Surrogate-model predictions (not simulated directly).

Compound & Symmetry & Case & Functional & Result \\
\hline
MnBi3Sn4 & P-3m1 & (10-11) surface & ML-RPBE & E$_{ads}$(H) from RPBE 0.3 eV \\
Fe$_{4}$Rh$_{5}$ & No. 139 & (301) facet & ML-RPBE & adsorption energy of OH calculated with the RPBE functional -0.2 eV \\
Ru$_{2}$GaP$_{2}$ & No. 139 & (001) facet & ML-RPBE & adsorption energy of COOH calculated with the RPBE functional -0.3 eV \\
Sr$_{14}$Ca$_{2}$Mg$_{40}$Al$_{3}$Ga$_{21}$ & No. 1 & (10-1) facet & ML-RPBE & E$_{ads}$(H) from RPBE -0.4 eV \\
Sr2PbSe & P4/nmm & (001) surface & ML-r²SCAN & E$_{ads}$ of H$_{2}$O (r2SCAN) -0.7 eV \\
GaCrO3 & R3c & (11-26) surface & an ML model of the study of adsorption in HSE06 (starting from r2SCAN's structures) & adsorption energy E$_{ads}$ of H at the HSE06 level -0.7 eV \\
TaW2Pd & P4/mmm & (102) surface & ML-r²SCAN & r2SCAN-calculated sulfur adsorption energy ΔE_S -3.3 eV \\
MnAl & Pm-3m & (100) surface & an ML model of the study of adsorption in HSE06+D4 (starting from r2SCAN's structures) & CO adsorption energy (HSE06+D4) -1.9 eV \\
Ag$_{2}$In$_{3}$ & No. 164 & (0001) facet & ML-RPBE & adsorption energy of CO calculated with the RPBE functional 0.0 eV \\
BaInGa & No. 187 & (21-30) facet & ML-RPBE & adsorption energy of CH$_{3}$ calculated with the RPBE functional 0.7 eV \\
BaAuGa$_{6}$ & No. 123 & (110) facet & ML-RPBE & E$_{ads}$(H) from RPBE -0.1 eV \\
Tl$_{2}$PdSnSe$_{4}$ & No. 140 & (001) facet & an ML model of the study of adsorption in HSE06 (starting from r2SCAN+rVV10's structures) & HSE06 adsorption energy of CO -0.1 eV \\
W$_{2}$P & No. 140 & (001) facet & ML-RPBE & adsorption energy of OOH calculated with the RPBE functional 2.4 eV \\
MoNi & No. 51 & (001) facet & ML-RPBE & E$_{ads}$(H) from RPBE -0.6 eV \\
CuCoTiS$_{4}$ & No. 74 & (001) facet & ML-RPBE & adsorption energy of NH calculated with the RPBE functional 1.0 eV \\
SiGePd3Pt7 & P-4m2 & (114) surface & ML-RPBE & adsorption energy of OH calculated with the RPBE functional 0.0 eV \\